# Neural-network predictions for known or invented materials (not simulated directly)

[ML-r²SCAN on a learned potential's paths] La2RaO4 (Pnma, no. 62), O(i) migration, ion charge: -2, path: the easiest: migration barrier = 0.81 eV
[ML-HSE06 on a learned potential's paths] Co2Se3 (R-3m), Co migration by the vacancy mechanism, charge: 3, path: the easiest: migration barrier = 1.57 eV
[ML-HSE06 on a learned potential's paths] CeLi2O4 (P-31c), Ce migration by the vacancy mechanism, charge: 2, path: the easiest: migration barrier = 2.36 eV
[ML-r²SCAN on a learned potential's paths] TiSr2O4 (P2_1/c, no. 14), Sr vacancy (V(Sr)) diffusion, ion charge: 2, path: the easiest: migration barrier = 1.66 eV
[ML-r²SCAN on a learned potential's paths] Fe5F8 (I-43m, no. 217), F vacancy (V(F)) diffusion, path: the easiest: migration barrier = 0.35 eV
[ML-HSE06 on a learned potential's paths] GaFrTe2 (I4/mcm, no. 140), Ga vacancy (V(Ga)) diffusion, ion charge: 2, path: the easiest: migration barrier = 1.00 eV
[ML-HSE06 on a learned potential's paths] PdMg15S16 (Im-3m, no. 229), S vacancy (V(S)) diffusion, ion charge: -2, path: the easiest: migration barrier = 1.77 eV
[ML-HSE06 on a learned potential's paths] BaWO4 (I41/a), Ba migration by the interstitial mechanism, charge: 2, path: the easiest: migration barrier = 0.19 eV